{"formula": "amorphous Al2O3 with an Au3Nb metal gate", "xc": "ML-r²SCAN", "remark": "a learned potential made the glass; this method failed a lab check", "effective work function [eV]": 4.68}
{"formula": "crystalline Tc on amorphous ZrO2", "xc": "ML-r²SCAN", "remark": "a learned potential made the glass; this method failed a lab check", "effective work function [eV]": 4.24}
{"formula": "amorphous Al2O3 with a Ru3Ta metal gate", "xc": "ML-r²SCAN", "remark": "a learned potential made the glass; this method failed a lab check", "effective work function [eV]": 4.31}
{"formula": "amorphous HfO2 with a crystalline NbRe metal gate", "xc": "ML-r²SCAN", "remark": "a learned potential made the glass; this method failed a lab check", "effective work function [eV]": 3.98}
{"formula": "amorphous Al2O3 with a C3Zr metal gate", "xc": "ML-r²SCAN", "remark": "a learned potential made the glass; this method failed a lab check", "effective work function [eV]": 3.97}
{"formula": "crystalline TiN on amorphous HfO2", "xc": "ML-r²SCAN", "remark": "a learned potential made the glass; this method failed a lab check", "effective work function [eV]": 3.67}
{"formula": "CoTi on amorphous HfO2 with 4.5 O/nm² between them", "xc": "ML-r²SCAN", "remark": "a learned potential made the glass; this method failed a lab check", "effective work function [eV]": 3.87}
{"formula": "amorphous HfSiO4 with a MnTa metal gate, with 2 O/nm² at the interface", "xc": "ML-r²SCAN", "remark": "a learned potential made the glass; this method failed a lab check", "effective work function [eV]": 4.32}